Estimated by a model fitted to DFT

| compound | case | functional | result |
|---|---|---|---|
| ZnO | Pt atom at an interstitial site in the +2 charge state, wurtzite | ML-HSE06 | energy barrier for diffusion (excluding formation) 1.1 eV |
| zinc-blende ZnSe | Sr on Zn moving with a neighbouring V_Zn [-2] | ML-predicted r2SCAN | diffusion barrier 1.91 eV |
| La2O3 | Ta on interstitial sites carrying total charge +1, hexagonal | ML-estimated HSE06 | migration barrier 1.59 eV |
| SiC | interstitial Y atoms [+1], 3C | surrogate HSE06 | migration barrier 1.86 eV |